Rough figures, taken from calculations and perturbed at random

Q: What does approximate r2SCAN give for interstitial N atoms, q = -3 in HfZrO4 (ordered ferroelectric)?
A: The activation energy for migration (along [1 0 0]) is 1.01 eV.

Q: What does approximate HSE06 give for Al at a site normally held by Hf directly beside Mg at a site normally held by Hf in monoclinic HfO2 (remark: the host may rearrange around Al_Hf–Mg_Hf(-1))?
A: The -1/-3 ionization level above the VBM is 1.78 eV.

Task: estimate the approximate HSE06 result for the nearest-neighbour configuration of substitutional N on the O site and one H atom in an interstitial position in cubic Y2O3 (space group Ia-3).
Answer: binding energy (positive if they attract) (between neutral defects) 4.41 eV

Q: What does approximate HSE06 give for a complex of an interstitial Li atom and a vacancy on the Ga sublattice at nearest-neighbour separation in zinc-blende GaAs (space group F-43m) (remark: the atom fills the vacancy; v_Ga can rearrange into a lower defect)?
A: The E_B (neutral) is 1.92 eV.

Q: What does approximate HSE06 give for a complex of germanium substituting for silicon and a V_N vacancy in beta-Si3N4?
A: The defect-pair binding energy for Ge_Si(0) + v_N(-1) → Ge_Si–v_N(-1) is 1.37 eV.

Q: What does approximate HSE06 give for C on B's site next to interstitial H in cubic BN?
A: The binding energy (positive if they attract) (C_B(+1) + H_i(-1) → C_B–H_i(0)) is 3.5 eV.

Q: What does approximate HSE06 give for Si on C's site next to interstitial O in 4H-SiC (remark: the host may rearrange around Si_C–O_i(+4); Si_C–O_i(+4) may not be converged)?
A: The binding energy at E_F = the valence band's top is 3.39 eV.

Task: estimate the approximate HSE06 result for the 1NN complex of La on the Al sublattice with Zr occupying one Al site in α-Al2O3.
Answer: charge-conserving binding energy for La_Al(0) + Zr_Al(-1) → La_Al–Zr_Al(-1) 0.49 eV

Q: What does approximate HSE06 give for Cl on O's site next to Li on Ga's site in beta-Ga2O3 (space group C2/m) (remark: the host may rearrange around Cl_O–Li_Ga(+2))?
A: The pair binding energy (Cl_O(+1) + Li_Ga(+1) → Cl_O–Li_Ga(+2)) is 0.92 eV.

Task: estimate the approximate HSE06 result for the nearest-neighbour configuration of a single Ca atom replacing Ga and the C-on-Ga substitution in wurtzite GaN.
Answer: binding energy (Fermi level at the valence band's top) 1.74 eV

Task: estimate the approximate HSE06 result for the Te_P-Zn_Ga pair in zinc-blende GaP.
Answer: neutral complex dissociation energy 3.56 eV

Task: estimate the approximate HSE06 result for C substituting for O paired with substitutional Al on the In site at nearest-neighbour distance in bixbyite In2O3 (remark: Al_In–C_O(+6) may not be converged; C_O(+6) may not be converged).
Answer: binding energy associated with Al_In(0) + C_O(+6) → Al_In–C_O(+6) 1.29 eV